| Compound | Space group | System | Functional | Result |
|---|---|---|---|---|
| lead scandium antimonate | R3, #146 | (10-10)-oriented surface | ML-r²SCAN | offset of occupied surface levels above the VB edge 0.28 eV |
| ZrHfSi2 | Amm2, #38 | - | ML-r²SCAN | imaginary part of the dielectric constant due to interband transitions at 1.25 eV 30 |
| CaZr2O5 | C2/c | - | ML-r2SCAN shifted to the HSE06 gap | photon energy at which the direct absorption coefficient reaches 1 μm⁻¹ 5.8 eV |
| AlZn2Au6 | Pmma, #51 | - | ML-r²SCAN | Fermi velocity vF (rms) 11 ×10⁵ m/s |
| CrMgP2O7 | C2, #5 | - | ML-r2SCAN+U shifted to the HSE06 gap | refractive index n (λ → ∞) 1.6 |
| MgAs2Se3S3 | R3, #146 | - | ML-HSE | refractive index anisotropy (Δn) 0.32 |
| Al7Ag4Y3 | C2/m, #12 | - | ML-r²SCAN | imaginary part of the dielectric constant due to interband transitions at 1.25 eV 34 |
| Al4Ag4Y3 | Cmmm, #65 | - | ML-r²SCAN | lowest plasmon energy 13 eV |
| Zr2Ag4Sc3 | C2/m, #12 | - | ML-r²SCAN | imaginary part of the dielectric constant at a wavelength of 633 nm 17 |
| Gd6Si13SnO37 | P-31m | - | ML-r²SCAN | site magnetic moment (max.) 7 μB |
| SbBr3F2 | I-4, #82 | - | ML-r2SCAN+SOC | spin-splitting energy ΔE (CB) 0 meV |
| Rh10Ni3Cu2Ga3Sr | I4mm, #107 | - | ML-r²SCAN | localized surface plasmon resonance quality factor −ε1/ε2 at 633 nm 0.3 |
| Sr4SiAs4 | P-43n, #218 | - | ML-r2SCAN+rVV10 | predicted hydrostatic deformation potential of the gap (dE_g/dlnV) 1.1 eV |
| In4AuGeO | Cmcm | - | ML-r²SCAN | imaginary part of the dielectric constant due to interband transitions at 2 eV 26 |
| TiNa4S4 | P4_2/nmc, #137 | - | ML-r2SCAN+rVV10 | ρ_calc 2.1 g/cc |
| Ti8Li2C3N3 | Cmmm, #65 | - | ML-r²SCAN | R at λ = 450 nm 42 % |